Estimated by a model fitted to DFT

compound; space group; system; functional; result
rutile TiO2; P42/mnm; In substituting for Ti adjacent to one Ge atom in place of a host Ti atom; ML-predicted HSE06; energy released by the reaction Ge_Ti(0) + In_Ti(-1) → Ge_Ti–In_Ti(-1) -0.04 eV
alpha-Al2O3; -; Ta substituting for Al paired with an extra, interstitial Al atom; estimated HSE06; fixed-charge binding energy for Ta_Al(-2) + Al_i(-1) → Ta_Al–Al_i(-3) 3.58 eV
hexagonal La2O3; -; Ca at a La site next to a Sn atom occupying a La site; ML-estimated HSE06; binding energy (attraction positive) for Ca_La(-1) + Sn_La(-3) → Ca_La–Sn_La(-4) -0.18 eV
monoclinic HfO2; -; nearest-neighbor pair of Sn on the Hf site and Fe replacing a Hf atom; surrogate HSE06; fixed-charge binding energy for Fe_Hf(+1) + Sn_Hf(0) → Fe_Hf–Sn_Hf(+1) 0.02 eV
wurtzite GaN; P63mc; Mo_Ga substitutional defect next to Al substituting for Ga; ML-estimated HSE06; binding energy (positive if they attract) (Fermi level at the valence band's top) -0.16 eV
diamond cubic Si; Fd-3m; As on Si's site next to interstitial vanadium (V, which isn't a vacancy); estimated HSE06; binding energy (positive if they attract) (between neutral defects) 0.49 eV
HfZrO4; Pc; Ta_Zr-O_i complex, an ordered alloy; ML-estimated HSE06; reaction energy gain for Ta_Zr(+1) + O_i(-2) → Ta_Zr–O_i(-1) 0.43 eV
rutile SnO2; P42/mnm; lanthanum at a tin site next to selenium at an oxygen site; ML-predicted HSE06; binding energy for La_Sn(-1) + Se_O(0) → La_Sn–Se_O(-1) 0.11 eV
bulk hexagonal BN; -; I at a N site paired with Sr on the B site; ML-predicted HSE06; binding energy for I_N(0) + Sr_B(-1) → I_N–Sr_B(-1) 2.4 eV
wurtzite AlN; -; Na_i defect paired with the Ga-on-Al substitution at nearest-neighbour distance; surrogate HSE06; energy released by the reaction Ga_Al(0) + Na_i(-1) → Ga_Al–Na_i(-1) 0.66 eV
3C-SiC; -; As_Si-Te_Si complex; ML-HSE06; energy released by the reaction As_Si(+1) + Te_Si(+2) + e⁻ → As_Si–Te_Si(+2) -0.58 eV
quartz-type GeO2; -; oxygen at a germanium site paired with a selenium atom occupying an oxygen site; ML-estimated HSE06; fixed-charge binding energy (q = +1) 2.44 eV